Estimated by a model fitted to DFT

| formula | method | remark | result |
|---|---|---|---|
| SrPd5(10-10) on TaBO4(110) | ML-estimated r2SCAN+rVV10 | this method failed a lab check: work of separation | work of interfacial separation 1.5 J/m^2 |
| Mo3Te4(10-11) on Ti6O(10-10) | ML-estimated r2SCAN+rVV10 | - | work of interfacial separation 2.63 J/m^2 |
| P63/mmc Ti2InN(0001) on P-3m1 CaI2(0001) | ML-estimated r2SCAN+rVV10 | this method failed a lab check: work of separation | work of interfacial separation 0.32 J/m^2 |
| MnIr(112) on CuAu(110) | ML-estimated r2SCAN+rVV10 | - | work of interfacial separation 3.32 J/m^2 |
| P-6m2 WN(10-10) on C2/m Sr2Ru3O10(10-1) | ML-estimated r2SCAN+rVV10 | - | work of interfacial separation 1.94 J/m^2 |
| Ru(0001) bonded to YSi(111) | ML-estimated r2SCAN+rVV10 | this method has passed no lab check, and failed one on pairs that react | work of separation (WoS) 3.56 J/m^2 |
| CoSn(10-10) on AlGaN2(010) [wurtzite (10-10)] | ML-estimated r2SCAN+rVV10 | this method failed a lab check: work of separation | work of interfacial separation 1.93 J/m^2 |
| Ta2C(01-11) on CuAl2(101) | ML-estimated r2SCAN+rVV10 | - | work of interfacial separation 3.12 J/m^2 |
| PbZrO3(100) on Ca3BiN(110) | ML-estimated r2SCAN+rVV10 | - | work of interfacial separation 2.12 J/m^2 |
| Pnma Ni2Si(100) on P6/mmm LaZn5(0001) | ML-estimated r2SCAN+rVV10 | - | work of interfacial separation 3.34 J/m^2 |
| Ru(10-11) on HfSe3(10-1) | ML-estimated r2SCAN+rVV10 | this method failed a lab check: work of separation | work of interfacial separation 2.43 J/m^2 |
| I4/mmm ZrH2(101) on I-42d MgGeP2(100) | ML-estimated r2SCAN+rVV10 | this method failed a lab check: work of separation | work of interfacial separation 1.9 J/m^2 |